Crystal; Symmetry; System; Method; Remark; Result
Y2Pt9Sb; P4/mmm; (001) surface; ML-r²SCAN; -; surface energy 1.35 J/m²
a-Mg2Ta2O7/monolayer MoS2; -; -; ML-r2SCAN with hybrid band edges; "a learned potential made the glass; this method failed a lab check"; electron barrier 2.20 eV
In0.5Ga0.5As0.9375Sb0.0625/InGaAs (In fraction 0.125) heterostructure, (001) orientation, at the in-plane lattice constant of In0.125Ga0.875As; -; -; ML-HSE06+SOC; this method failed a lab check; electron barrier from the first layer into the second 0.20 eV
YZnAsO; P4/nmm; neutral Y monovacancy, yttrium chemical potential at its upper limit; ML-r²SCAN; -; formation energy 7.82 eV
(201)-oriented PdIn6Sn2 surface; C2; -; ML-BEEF-vdW, on RPBE's structures; -; adsorption energy of H by BEEF-vdW 0.37 eV
Ni3SiBi2; P63/mmc; -; ML-r²SCAN; -; formation energy -0.15 eV per atom
Sb3Au/a-HfO2 interface; -; -; ML-r²SCAN; "a learned potential made the glass; this method failed a lab check"; effective work function 4.59 eV
MnSiTe3; P-31m; -; ML-r2SCAN+rVV10; -; shear modulus 13.9 GPa